Surrogate-model predictions

formula & symmetry & system & theory & remark & result \\
\hline
HfO2 & Pca21 & substitutional C on the O site in the first coordination shell of Ba on the Hf sublattice & surrogate HSE06 & shallow levels aren't counted & E(-2/-4) − E_VBM 4.13 eV \\
4H-SiC & - & Al on Si's site next to Pd on C's site & ML-predicted HSE06 & - & Fermi-level-dependent binding energy at mid-gap 0.71 eV \\
wurtzite GaN & - & complex of an extra Cr atom between lattice sites and a single Li atom replacing Ga at nearest-neighbour separation & surrogate HSE06 & - & binding energy when E_F lies at the conduction band's bottom 1.7 eV \\
ZrO2 & - & Ag interstitial, q = +1, tetragonal & ML-estimated r2SCAN & - & rate-limiting migration barrier 1.63 eV \\